Machine-learned estimates follow: all values approximate what the named method would give, and none is a calculation or measurement. Some random noise has been added.

The ML-estimated HSE06 number for the defect-pair binding energy (all species neutral, positive for attraction) of Ga occupying one N site and Zr on the N sublattice side by side in Si2N2O (Cmc21) is 1.93 eV.
For Al on Ge(001) with the As-on-Ge substitution at the interface (remark: an idealized interface), the segregation energy (minimum dopant energy over interface sites minus its energy within the semiconductor) expected from ML-estimated r2SCAN is about -1.4 eV.
ML-estimated r2SCAN relaxed separation energy per unit area for W(110) on ZrO2(110) (polar orthorhombic hafnia structure) with a sheet density of 1.0e15 N atoms per cm² trapped beneath the film (remark: not checked against measurements): about 0.99 J/m².
Turning to Fe at an interstitial site at the interface between Na (bcc) and Si(110) (remark: an idealized interface), the ML-estimated r2SCAN interface segregation energy (lowest-energy interface site minus semiconductor bulk site) amounts to -1.8 eV.
